Machine-learning estimates, not calculations

With surrogate r2SCAN+rVV10, we obtain for R-3m PtTe(0001) on Fm-3m SrO(100) (remark: this method failed a lab check: work of separation) a work of separation W_sep of 0.56 J m⁻². Calculations on the interface between tantalum(110) and lanthanum indate (001) with surrogate r2SCAN+rVV10 (remark: this method failed a lab check: a work of adhesion's change between two substrates) yield a work of separation W_sep of 3.73 J m⁻². With surrogate r2SCAN+rVV10, we obtain for the cubic YAg(110)/hexagonal titanium diboride (10-12) interface a work of separation W_sep of 3.24 J m⁻². Calculations on the interface between AgMg(110) and Ta-terminated ditantalum nitride (0001) with surrogate r2SCAN+rVV10 (remark: this method has passed no lab check, and failed one on pairs that react) yield a work of separation W_sep of 3.06 J m⁻². Calculations on the trigonal palladium ditelluride (0001)/cubic boron arsenide (111)A interface with surrogate r2SCAN+rVV10 (remark: this method failed a lab check: work of separation) yield a work of separation W_sep of 0.46 J m⁻². With surrogate r2SCAN+rVV10, we obtain for the cubic SrTl(110)/tetragonal BaNb₄O₆(100) interface a work of separation W_sep of 1.84 J m⁻². Calculations on the cubic ErMg(110)/cubic yttrium oxide (110) interface with surrogate r2SCAN+rVV10 (remark: this method failed a lab check: work of separation) yield a work of separation W_sep of 1.89 J m⁻². Calculations on the hexagonal niobium digermanide (10-10)/tetragonal PdHg(110) interface with surrogate r2SCAN+rVV10 yield a work of separation W_sep of 2.25 J m⁻². Calculations on the cubic FeCo(110)/monoclinic cobalt monogermanide (110) interface with surrogate r2SCAN+rVV10 yield a work of separation W_sep of 3.82 J m⁻². With surrogate r2SCAN+rVV10, we obtain for Pa-3 PtAs2(110) on I-42d MgGeP2(001) a work of separation W_sep of 1.83 J m⁻². Calculations on the hexagonal ruthenium(10-10)/trigonal MgO₂H₂(0001) interface with surrogate r2SCAN+rVV10 (remark: this method failed a lab check: work of separation) yield a work of separation W_sep of 0.55 J m⁻². With surrogate r2SCAN+rVV10, we obtain for the hexagonal tantalum disulfide (0001)/hexagonal thallium indium disulfide (0001) interface (remark: this method failed a lab check: work of separation) a work of separation W_sep of 0.39 J m⁻². With surrogate r2SCAN+rVV10, we obtain for the monoclinic hafnium oxide (10-1)/orthorhombic magnesium silicon nitride (100) interface a work of separation W_sep of 2.53 J m⁻². With surrogate r2SCAN+rVV10, we obtain for Pm-3m ErMg(100) on I41/amd Sn(100) a work of separation W_sep of 2.43 J m⁻². With surrogate r2SCAN+rVV10, we obtain for Pmmn CuTe(001) on I4/mcm Zr2Ni(110) a work of separation W_sep of 2.14 J m⁻². With surrogate r2SCAN+rVV10, we obtain for Pm-3m ThRh3(111) on Pm-3m LaPd3(100) a work of separation W_sep of 3.27 J m⁻². With surrogate r2SCAN+rVV10, we obtain for the cubic strontium oxide (100)/cubic lanthanum hafnate (110) interface a work of separation W_sep of 1.13 J m⁻². Calculations on the interface between tungsten(110) and molybdenum dioxide (100) with surrogate r2SCAN+rVV10 (remark: this method has passed no lab check, and failed one on pairs that react) yield a work of separation W_sep of 2.8 J m⁻². With surrogate r2SCAN+rVV10, we obtain for P-43m Cu3NbSe4(110) on R-3m KNdTe2(10-14) a work of separation W_sep of 0.64 J m⁻². Calculations on Pm-3m TiIr3(110) on C2/m Y2Si2O7(110) with surrogate r2SCAN+rVV10 (remark: this method failed a lab check: work of separation) yield a work of separation W_sep of 1.41 J m⁻². Calculations on the cubic HfRu(110)/hexagonal molybdenum phosphide (0001) interface with surrogate r2SCAN+rVV10 yield a work of separation W_sep of 4.86 J m⁻². With surrogate r2SCAN+rVV10, we obtain for Pnma CaTiO3(010) on Pna21 CdP2(110) a work of separation W_sep of 0.69 J m⁻². With surrogate r2SCAN+rVV10, we obtain for the interface between antimony(0001) and magnesium silicon nitride (100) (remark: this method failed its lab check) a work of separation W_sep of 0.77 J m⁻². With surrogate r2SCAN+rVV10, we obtain for I4/mmm WSi2(101) on Pm-3n W(110) a work of separation W_sep of 4.71 J m⁻². With surrogate r2SCAN+rVV10, we obtain for the tetragonal titanium trialuminide (112)/monoclinic bismuth dioxide (100) interface (remark: this method failed a lab check: work of separation) a work of separation W_sep of 4.22 J m⁻². Calculations on the hexagonal yttrium diboride (10-11)/orthorhombic platinum silicide (100) interface with surrogate r2SCAN+rVV10 yield a work of separation W_sep of 2.98 J m⁻². Calculations on the tetragonal Zr₂Ni(110)/hexagonal zinc(0001) interface with surrogate r2SCAN+rVV10 yield a work of separation W_sep of 3.15 J m⁻². With surrogate r2SCAN+rVV10, we obtain for the tetragonal ditungsten boride (101)/rhombohedral diyttrium carbide (0001) interface a work of separation W_sep of 3.05 J m⁻². Calculations on the orthorhombic hafnium digermanide (001)/cubic lutetium monosulfide (100) interface with surrogate r2SCAN+rVV10 yield a work of separation W_sep of 1.73 J m⁻². With surrogate r2SCAN+rVV10, we obtain for TiN(001) on Ga2O3(11−20) (corundum structure) (remark: this method failed a lab check: a work of adhesion's change between two substrates) a work of separation W_sep of 1.61 J m⁻². With surrogate r2SCAN+rVV10, we obtain for the cubic HfRu(110)/orthorhombic Ba₃P₄(100) interface (remark: this method failed a lab check: work of separation) a work of separation W_sep of 2.31 J m⁻². With surrogate r2SCAN+rVV10, we obtain for Fd-3m SrPd2(111) on I4/m Nb5Te4(110) a work of separation W_sep of 1.3 J m⁻².